ML estimates for materials that may not exist (not simulated directly)

ML-DD-RSH-CAM gives Li on La's site in La3CuSiSe7 [P63] (remark: further charges may be stable) a donor level (+/0) below Ec of 2.2 eV.

ML-r2SCAN+rVV10 predicts that orthorhombic lead ruthenium selenide PbRu2Se4 [Pnma] has an estimated min. direct gap of 0.4 eV.